Surrogate-model predictions

A C-for-Hf substitution paired with a Li-for-Hf substitution in baddeleyite-type HfO2 was studied in ML-HSE06, where its binding energy (positive if they attract) (C_Hf(+1) + Li_Hf(+1) → C_Hf–Li_Hf(+2)) equals 1.26 eV.

Within ML-predicted HSE06, a P-for-Si substitution paired with an interstitial Na atom in low quartz (SiO2) (remark: shallow levels aren't counted) is found to have a transition level below conduction band (0/-2) of 0.28 eV.

C on Ga's site next to a vacancy of Ga in beta-Ga2O3 (space group C2/m) was studied in surrogate HSE06 (remark: shallow levels aren't counted), where its transition level above valence band (-1/-2) equals 1.88 eV.

Within estimated HSE06, Ag on C's site next to Al on Si's site in 3C-SiC (space group F-43m) is found to have a binding energy (positive if they attract) (between neutral defects) of 1.92 eV.